Estimates for ideal, clean interfaces

1. tetragonal CuAl2(101) on top of hexagonal Mg(10-10): estimated r2SCAN+rVV10 work per unit area to separate the interface into two free surfaces 1.76 J m⁻²